Approximate values: calculated results with some random noise added.

Approximate r2SCAN meta-GGA puts the unrelaxed work of separation for crystalline W3AlN4 on amorphous Al2O3 with 2 O/nm² between them (remark: a learned potential made the glass) at about 2.23 J/m².
The approximate r²SCAN+rVV10 number for the unrelaxed work of separation of single-layer tungsten diselenide in contact with palladium (100) is 1.55 J/m².
The approximate r²SCAN+rVV10 number for the unrelaxed work of separation of single-layer phosphorene in contact with tantalum disulfide is 0.38 J/m².
Here the unrelaxed work of separation for monolayer arsenene on VS2 is given by approximate r²SCAN+rVV10 as about 0.31 J/m².
This section concerns largely disordered Sc3Os on amorphous ZrO2 with 4.5 O/nm² between them (remark: a learned potential made the glass), whose unrelaxed work of separation in approximate r2SCAN meta-GGA is 5.0 J/m².
Our approximate r2SCAN meta-GGA estimate of the unrelaxed work of separation for a LuTl gate electrode on amorphous zirconia (remark: a learned potential made the glass) is about 3.1 J/m².
Going by approximate r²SCAN+rVV10, the unrelaxed work of separation for monolayer phosphorene on Sb(0001) should be about 0.41 J/m².
Checked the approximate r²SCAN+rVV10 unrelaxed work of separation for single-layer zirconium disulfide in contact with rhodium (100) and got 2.2 J/m².
If approximate r2SCAN meta-GGA is used for a La3Y gate electrode on amorphous hafnium oxide (remark: a learned potential made the glass), the resulting unrelaxed work of separation is about 3.61 J/m².
Q: What is the approximate r²SCAN+rVV10 unrelaxed work of separation for single-layer bismuth telluride in contact with cobalt (0001)? A: about 1.45 J/m².
The approximate r²SCAN+rVV10 value of the unrelaxed work of separation for single-layer zirconium trisulfide in contact with molybdenum (111) (remark: the sheet didn't stay whole) is 5.48 J/m².
Estimated unrelaxed work of separation for a crystalline Ta3TiN4 gate electrode on amorphous alumina, with 4.5 interfacial O atoms per nm² (remark: a learned potential made the glass) (approximate r2SCAN meta-GGA): about 3.63 J/m².
The short answer is that the approximate r2SCAN meta-GGA unrelaxed work of separation for a largely disordered TaTl gate electrode on amorphous hafnium oxide, with 7 interfacial O atoms per nm² (remark: a learned potential made the glass) is 3.68 J/m².
At the approximate r2SCAN meta-GGA level, the unrelaxed work of separation for a crystalline V3Zr gate electrode on amorphous hafnium silicate, with 2 interfacial O atoms per nm² (remark: a learned potential made the glass) is about 2.12 J/m².
Entry for single-layer gallium telluride in contact with iridium (100): approximate r²SCAN+rVV10 unrelaxed work of separation = 1.63 J/m².
When monolayer WSSe (S side down) on VN(100) is treated with approximate r²SCAN+rVV10, the unrelaxed work of separation is 0.53 J/m².
For a Zr3Ga gate electrode on amorphous alumina (remark: a learned potential made the glass), the approximate r2SCAN meta-GGA unrelaxed work of separation is about 2.9 J/m².
